Rb2NpI6 [R-3] was studied in ML-r2SCAN+rVV10, where its hole mass equals 4.1 m_e.
Within ML-r2SCAN+rVV10 with HSE06 band edges, BaO (001) (rock salt type) with a Na (110) overlayer is found to have an electron barrier of 0.66 eV.
amorphous In0.31Zn0.26Sn0.22Al0.21Ox was studied in ML-DFT-r2SCAN (remark: a learned potential made the glass), where its static dielectric constant equals 13.7.
amorphous SiO2/HfO2 with an oxide layer of 75% B and 25% Sm was studied in ML-DFT-r2SCAN (remark: a learned potential made the glass; this method failed a lab check; the HfO2 is largely crystalline), where its threshold shift equals -0.273 V.
A V_{S} center in monoclinic Cs2CaPaS4 [P2/m] was studied in ML-r2SCAN with HSE06 band edges (remark: further charges may be stable), where its transition level above valence band (0/-1) equals 2.00 eV.
Within ML-DFT-r2SCAN, a dilute Ru impurity in face-centered cubic nickel is found to have a heat of solution from its element of 0.54 eV.
amorphous In0.39Sn0.29Zn0.17Ta0.15Ox was studied in ML-r2SCAN+rVV10 (remark: a learned potential made the glass), where its Young's modulus equals 110 GPa.
KSr(C2O4)F [P21/c] was studied in ML-r2SCAN+rVV10, where its bulk modulus equals 46.1 GPa.